compound & symmetry & functional & remark & result \\
\hline
non-crystalline Zn$_{22.2}$Al$_{22.2}$O$_{55.6}$ & - & ML-r²SCAN with HSE06's shift & a learned potential made the glass; this method failed a lab check & predicted Tauc-plot optical bandgap 3.52 eV \\
AcLaO$_{6}$Sc$_{2}$ & P4$_{2}$mc, no. 105 & ML-DFT-r2SCAN & - & formation enthalpy -3.81 eV per atom \\
amorphous Zr54La46 oxide & - & ML-r²SCAN+rVV10 & a learned potential made the glass & ρ 5.85 g/cm^3 \\
Y(0001)–monolayer MoSe$_{2}$ interface & - & ML-r²SCAN+rVV10 & - & W$_{ad}$ (unrelaxed) 2.04 J m-2 \\
InSbTe2 & P4/mmm & ML-r²SCAN+rVV10 & - & compression modulus 47.8 GPa \\
TaN2H2 & R3m & ML-r²SCAN+rVV10 & - & shear elastic modulus 53 GPa \\
cubic ScAs(100) deposited on monoclinic As$_{2}$Te$_{3}$(100) & - & ML-r²SCAN+rVV10 with HSE06 band edges & this method failed a lab check & n-type Schottky barrier height 0.11 eV \\
AlSb & P6$_{3}$mc, no. 186 & ML-DFT-r2SCAN & - & static dielectric constant κ 11.6 \\